Estimates from a network trained on simulations for possibly hypothetical materials:

When BaSr5S6 (C2/m) is calculated with ML-r2SCAN+rVV10, the phonon cutoff frequency is 288 cm-1.
When CuMg2GaSe4 (R3m) is calculated with ML-r²SCAN, the phonon cutoff frequency is 340 cm-1.
When Ca2HoTaO6 (Fdd2) is calculated with ML-r²SCAN, the phonon cutoff frequency is 795 cm-1.
We ran ML-r²SCAN on Fr2KInF6 (Fm-3m) and found that its phonon cutoff frequency is 490 cm-1.
We ran ML-r2SCAN+rVV10 on Y4ZrMnMoSe11 (P-1) and found that its phonon cutoff frequency is 259 cm-1.
We ran ML-r²SCAN on SrHfTa2Ge2O12 (Pm) and found that its phonon cutoff frequency is 947 cm-1.
We ran ML-r²SCAN on Cs3TaF8 (P63mc) and found that its phonon cutoff frequency is 613 cm-1.
When Ba4SiAg8C3O16 (P-1) is calculated with ML-r²SCAN, the phonon cutoff frequency is 1476 cm-1.